Estimated by a model fitted to DFT

Compound	Theory	Remark	Ideal work of separation [J m⁻²]
In(101) in contact with Ta-terminated ε-TaN-type TaN(0001)	ML-r2SCAN+rVV10	this method has passed no lab check, and failed one on pairs that react	3.48
Ag(111) on NdB6(111)	ML-r2SCAN+rVV10	-	1.55
Na(110) on Ru(0001)	ML-r2SCAN+rVV10	-	1.55
P6/mmm LaGa2(0001) on R-3m RbNdO2(0001)	ML-r2SCAN+rVV10	this method failed a lab check: work of separation	0.72
LaOS(110) on Sr2NI(0001)	ML-r2SCAN+rVV10	-	0.29
HfSi(110) on HgCdTe2(112) [zincblende (110)]	ML-r2SCAN+rVV10	this method failed a lab check: work of separation	1.16
Pbca HfO2(010) on Pnma Sr3SiO(010)	ML-r2SCAN+rVV10	-	2.07
Sc(0001) in contact with ZrSiO4(100)	ML-r2SCAN+rVV10	this method failed a lab check: a work of adhesion's change between two substrates	2